Estimated by a model fitted to DFT

## bcc W (100)/Ta₂O₅ (110) stack
ML-estimated r²SCAN+rVV10 results
remark: this method failed a lab check: work of separation
work of separation: 2.41 J/m²

## PbBr₂ (100)/MgTi₂O₅ (001) stack
ML-estimated r²SCAN+rVV10 results
work of separation: 0.34 J/m²

## Im-3m Fe(111) on Fm-3m ZrO2(110)
ML-estimated r²SCAN+rVV10 results
remark: this method failed a lab check: work of separation
work of separation: 2.09 J/m²

## LaMg (110)/AlInN₂ (100) [wurtzite (11-20)] stack
ML-estimated r²SCAN+rVV10 results
remark: this method failed a lab check: work of separation
work of separation: 2.56 J/m²

## hexagonal Co (0001)/AgI (111)A stack
ML-estimated r²SCAN+rVV10 results
remark: this method failed a lab check: work of separation
work of separation: 1.16 J/m²

## CaTe (100)/Ba₂PdF₆ (100) stack
ML-estimated r²SCAN+rVV10 results
work of separation: 1.2 J/m²

## Rb₂TeCl₆ (110)/K₂SnCl₆ (110) stack
ML-estimated r²SCAN+rVV10 results
work of separation: 0.32 J/m²

## Pb(111) on TiO2(001) (brookite structure)
ML-estimated r²SCAN+rVV10 results
remark: this method failed a lab check: a work of adhesion's change between two substrates
work of separation: 0.45 J/m²

## B-terminated MgB₂ (0001) with a Ni (001) overlayer
ML-estimated r²SCAN+rVV10 results
remark: this method has passed no lab check, and failed one on pairs that react
work of separation: 5.28 J/m²

## MnPd (110)/NbSe₃ (101̄) stack
ML-estimated r²SCAN+rVV10 results
work of separation: 1.3 J/m²

## LaRu₂ (100)/SrMg (100) stack
ML-estimated r²SCAN+rVV10 results
work of separation: 2.36 J/m²

## AcH₂ (111)/Er (0001) stack
ML-estimated r²SCAN+rVV10 results
work of separation: 1.72 J/m²

## NiSi (001)/TbMg (110) stack
ML-estimated r²SCAN+rVV10 results
work of separation: 2.92 J/m²

## fcc Co (110)/CaCrO₄ (100) stack
ML-estimated r²SCAN+rVV10 results
remark: this method failed a lab check: work of separation
work of separation: 1.77 J/m²

## Sc₃InN (100)/Cr₂O₃ (101̄1) stack
ML-estimated r²SCAN+rVV10 results
remark: this method failed a lab check: work of separation
work of separation: 3.82 J/m²

## Nb₂GaC (0001)/TiH₂ (112) stack
ML-estimated r²SCAN+rVV10 results
work of separation: 3.12 J/m²

## Cr₂AlC (0001)/VH₂ (111) stack
ML-estimated r²SCAN+rVV10 results
work of separation: 4.46 J/m²

## ZnWO₄ (010) with an Ir (001) overlayer
ML-estimated r²SCAN+rVV10 results
remark: this method failed a lab check: a work of adhesion's change between two substrates
work of separation: 1.13 J/m²

## V (110)/hexagonal CuAlO₂ (112̄0) stack
ML-estimated r²SCAN+rVV10 results
remark: this method failed a lab check: work of separation
work of separation: 2.33 J/m²

## ZrB₂ (101̄1)/Ca₄Sb₂O (001) stack
ML-estimated r²SCAN+rVV10 results
remark: this method failed a lab check: work of separation
work of separation: 1.67 J/m²

## rhombohedral MoS₂ (0001)/CaMg₂Bi₂ (0001) stack
ML-estimated r²SCAN+rVV10 results
work of separation: 0.43 J/m²

## CoGa₃ (001)/AgGaSe₂ (101) stack
ML-estimated r²SCAN+rVV10 results
remark: this method failed a lab check: work of separation
work of separation: 1.34 J/m²

## Mg₂Si (110)/TaRuSb (100) stack
ML-estimated r²SCAN+rVV10 results
work of separation: 1.8 J/m²

## BiTi₈O₇ (010)/TcP₃ (100) stack
ML-estimated r²SCAN+rVV10 results
remark: this method failed a lab check: work of separation
work of separation: 1.83 J/m²

## MnPt (110)/Ti₂AlN (0001) stack
ML-estimated r²SCAN+rVV10 results
work of separation: 4.7 J/m²

## Co₂MnSi (110)/Al (100) stack
ML-estimated r²SCAN+rVV10 results
work of separation: 3.44 J/m²

## LaPt₂ (111)/In (001) stack
ML-estimated r²SCAN+rVV10 results
work of separation: 2.21 J/m²

## MoN (112̄0)/Sb₂Te₃ (0001) stack
ML-estimated r²SCAN+rVV10 results
remark: this method failed a lab check: work of separation
work of separation: 1.39 J/m²

## cubic C (111)/CsS (010) stack
ML-estimated r²SCAN+rVV10 results
work of separation: 1 J/m²

## Mo (110)/Bi (0001) stack
ML-estimated r²SCAN+rVV10 results
work of separation: 1.49 J/m²

## Pm-3m TmTl(110) on P6/mmm CoSn(20-21)
ML-estimated r²SCAN+rVV10 results
work of separation: 2.21 J/m²

## TiSi₂ (010) [Fddd]/ThNi₂ (101̄0) stack
ML-estimated r²SCAN+rVV10 results
work of separation: 4.74 J/m²